Estimated by a model fitted to DFT

Q: What does ML-estimated r2SCAN+rVV10 give for F-43m SiGe(110) on Pm-3m KMgH3(110)?
A: The work per unit area to separate the interface into two free surfaces is 1.61 J/m2.

Q: What does ML-estimated r2SCAN+rVV10 give for monoclinic MoO₂(100) on rhombohedral GaF₃(0001) (remark: this method failed a lab check: work of separation)?
A: The work per unit area to separate the interface into two free surfaces is 1.32 J/m2.

Q: What does ML-estimated r2SCAN+rVV10 give for cubic ScS(100) on cubic YZn(111)?
A: The work per unit area to separate the interface into two free surfaces is 1.23 J/m2.

Task: estimate the ML-estimated r2SCAN+rVV10 result for hexagonal C(0001) on trigonal CaO₂H₂(0001) (remark: this method failed a lab check: work of separation).
Answer: work per unit area to separate the interface into two free surfaces 0.3 J/m2

Task: estimate the ML-estimated r2SCAN+rVV10 result for tetragonal Ti₅Te₄(110) on tetragonal Ba₂OTe(001) (remark: this method failed a lab check: work of separation).
Answer: work per unit area to separate the interface into two free surfaces 0.4 J/m2

Q: What does ML-estimated r2SCAN+rVV10 give for cubic Ir(100) on tetragonal LaOBr(001) (remark: this method failed a lab check: work of separation)?
A: The work per unit area to separate the interface into two free surfaces is 0.49 J/m2.

Q: What does ML-estimated r2SCAN+rVV10 give for orthorhombic V₃B₄(001) on hexagonal Hf₂S(0001)?
A: The work per unit area to separate the interface into two free surfaces is 4.94 J/m2.

Task: estimate the ML-estimated r2SCAN+rVV10 result for Pm-3m SrHg(100) on Fm-3m CdO(100) (remark: this method failed a lab check: work of separation).
Answer: work per unit area to separate the interface into two free surfaces 1.44 J/m2